# ML estimates for real and hypothetical materials

When OsB₂ in contact with ZnO (000-1) is calculated with ML-r2SCAN with HSE06 band edges (remark: this method failed a lab check), the n-type Schottky barrier is 0.0 eV. We ran an ML model of the study of adsorption in HSE06+D4 (starting from r2SCAN+rVV10's structures) on the (101) surface plane of tetragonal Y₈Hf₈In₃Ga₃Rh₂ (#81) and found that its O* adsorption energy ΔE_ads (hybrid DFT, HSE06+D4) is -3.7 eV. We ran ML-r²SCAN on amorphous 68.4SiO₂-15.8P₂O₅-15.8B₂O₃ (mol%) (remark: a learned potential made the glass) and found that its DC dielectric constant is 4.0. We ran ML-r²SCAN on a SrZr gate electrode on amorphous SiO₂ (remark: a learned potential made the glass; this method failed a lab check) and found that its effective work function (EWF) is 2.9 eV.